Estimates, from a fitted model

Columns: ML-estimated volume per atom [Å³]; ML-estimated modulus of elasticity [GPa]
Mn₃Nb₂O₈ 11.61 150
Rb₂CaCsCrF₈ 17.44 57
CsCdPS4 27.9 26
Na₂CoFeC₆N₆O₂ 16.91 38
La₂B₄Pb₃O₁₂ (Pna2₁, orthorhombic) 13.34 90
Na2NiV4H8O16 10.57 68
Sr3H2Bi6O13 16.23 61
Ag₂RuO₄ 14.32 30
YTlGa 23.5 90
BaYbSn2.4Sb0.6 31.3 53
ZnWN₂ (P6₃/mmc, hexagonal) 10.06 330
KNbS₂O₉ 14.31 47
AlSi₆H₆C₂Cl₆ 19.35 19
H₉C₆BrNClO 11.18 11
As₂CdKSi 25.5 50
ZrCuH8C2OCl6 (P21/c) 15.35 17
Ba₂AlSiO₃F₅ 14.08 100
Pr₂AlSi₂ 22.5 130
Tl₂CuP₂O₆ 15.34 50
CsNaN2O6 15.61 24
AuY₃B₄O₁₂ 11.41 160
ordered Li₂Mg₀.₇₅Cd₀.₂₅Sn 19.24 61
SrIn₂O₆ 13.88 110
Ho₁.₉₅Er₀.₀₅Si₂O₇ 12.71 180
Li₂SbSO₄F₃ 12.96 37
GeTe₀.₉₉O₀.₀₁ 27.2 53
Bi₂Te₇Br₈ 34.5 22
Sm5Pb2O12 14.50 160
Ag₆Zr₂O₇ 13.97 67
H₆C₁₀Br₃NOF₃ 13.44 10
NaZnCrHO₅ 11.94 64
K5HCa2O4 19.30 48